Output of a DFT surrogate (not simulated directly).

Formula & Symmetry & Functional & Valence spin splitting [meV] \\
\hline
C₈H₂₀AuF₆N₄P & No. 12 & ML-r²SCAN with spin–orbit coupling & 0.00 \\
Ag₂PdBr₆ & No. 162 & ML-r²SCAN with spin–orbit coupling & 0.00 \\
Ag₂ZnI₄ & No. 82 & ML-r²SCAN with spin–orbit coupling & 0.22 \\
C₃H₈N₄O₂S & No. 14 & ML-r²SCAN with spin–orbit coupling & 0.00 \\